Estimates from a network trained on simulations for real and hypothetical materials (not first-principles results)

## TiIr3 contact on AlGaN2(0001)
ML-r2SCAN with HSE06 band edges results
remark: this method failed a lab check
ΦBn: 2.00 eV

## In9Co3Si3Ge4Sb13 in P-1
ML-DD-r2SCANH with spin-orbit coupling results
predicted energy band gap: 0.34 eV

## monolayer α-In2Se3 (tetrahedral In down) on Fe(110)
ML-r2SCAN+rVV10 with HSE06 band edges results
remark: this method failed a lab check
ΦBn: 0.36 eV

## non-crystalline Ge21.3Zr12O66.7
ML-r2SCAN+rVV10 results
remark: a learned potential made the glass
mass density: 4.49 g cm⁻³

## Sc2ZrWOs4 in I-43d, (211) surface
ML-DFT (r2SCAN) results
vacuum work function: 3.75 eV

## Ti2V2Al in No. 139
ML-DFT (r2SCAN) results
shear modulus of elasticity: 60 GPa

## Lu4Cd3Ga3Ag3Te9Se6 in P-1
ML-DFT (r2SCAN) results
hole effective mass mh*: 0.61 m0

## ZrSiS/HfS2 monolayer junction
ML-r2SCAN+rVV10 results
ideal work of separation (unrelaxed): 0.26 J/m^2

## C15H20N2O2 in No. 5
ML-r2SCAN+rVV10 results
remark: without LO-TO splitting
highest phonon wavenumber at q = 0 (without LO–TO splitting): 3272 cm^-1

## SrPt2Pb in Fm-3m, (100) surface
ML-DFT (r2SCAN) results
vacuum work function: 3.55 eV

## AgOsF5(010) in No. 2, from the bulk band edges
ML-DFT (r2SCAN) results
ionization potential: 6.51 eV

## Pnma NdRhO3(100) on R-3m Sb2Te3(0001)
ML-r2SCAN+rVV10 with HSE06 band edges results
remark: 4f levels left out
VBM of NdRhO3 relative to Sb2Te3: -0.88 eV

## Pd9Sb4 in No. 14
ML-DFT (r2SCAN) results
plasma frequency: 3.04 eV

## CeTiO4 in I41/amd
ML-DFT (r2SCAN) results
direction-averaged phonon thermal conductivity of the isotopically pure crystal at room temperature from the Boltzmann transport equation with r2SCAN: 7.5 W/(m K)

## WO2(NO3)2 in No. 14
ML-r2SCAN and r2SCAN+rVV10 results
electronic dielectric constant: 2.80

## ordered Ba0.75Sr0.25CuTe2 in No. 1
ML-hybrid DFT (HSE06) results
predicted energy band gap: 0.00 eV

## VNi2Ga contact on ZnO(0001)
ML-r2SCAN with HSE06 band edges results
remark: this method failed a lab check
ΦBn: -0.62 eV

## Nb2S9(011) in No. 2
ML-DFT (r2SCAN) results
specific surface energy: 0.10 J/m^2

## junction between InGaAs (In content 68.75%) and AlAsSb (Sb content 25%), pseudomorphic on In0.75Al0.25As(001)
ML-HSE06 + spin-orbit coupling results
remark: this method failed a lab check
CBM of AlAs0.75Sb0.25 relative to In0.6875Ga0.3125As: 0.85 eV

## Cs6Y3Sc3Te8Se4 in No. 10
ML-hybrid DFT (HSE06) results
electronic dielectric constant: 5.60

## AuCu contact on Si(110)
ML-r2SCAN with HSE06 band edges results
remark: this method failed a lab check
ΦBn: 0.66 eV

## Mo in No. 194, isolated Si impurity
ML-r2SCAN+rVV10 results
solution energy relative to the elemental solute: -0.57 eV

## FeCo2Si contact on AlN(000-1)
ML-DFT (r2SCAN) results
interfacial energy: 3.37 J/m^2

## crystalline Nb3SbN4 on amorphous ZrO2
ML-DFT (r2SCAN) results
remark: a learned potential made the glass
work of separation W_sep without relaxation: 1.64 J/m^2

## I4/mmm Mn2Au(001) on P-43m Cu3NbS4(100)
ML-r2SCAN+rVV10 with HSE06 band edges results
remark: this method failed a lab check
ΦBn: 0.84 eV

## BaCl2 in No. 165
ML-DFT (r2SCAN) results
high-frequency dielectric constant ε∞ (r2SCAN): 2.92

## a-SiO2/a-HfO2 interface with BO_x interlayer (B dose 3.6×10¹⁴ cm⁻²)
ML-DFT (r2SCAN) results
remark: a learned potential made the glass; this method failed a lab check; the HfO2 is largely crystalline
ΔVT: -0.140 V

## Sn(100) [I4_1/amd] on an Au(100) [Fm-3m] substrate
ML-r2SCAN+rVV10 results
remark: this method failed a lab check
work of interfacial separation: 1.85 J/m^2

## Pbam Y4C5(110) on P63/mmc LiNbO2(0001)
ML-r2SCAN+rVV10 results
remark: this method failed a lab check
work of interfacial separation: 1.07 J/m^2

## amorphous Hf70Al18Zr12 oxide
ML-r2SCAN+rVV10 results
remark: a learned potential made the glass
mass density: 8.16 g cm⁻³

## Tl2Te3S4(001) in No. 15, from the bulk band edges
ML-r2SCAN+rVV10 results
ionization potential: 4.96 eV

## half-Heusler LiInSi
ML-DFT (r2SCAN) results
E_f: -0.19 eV per atom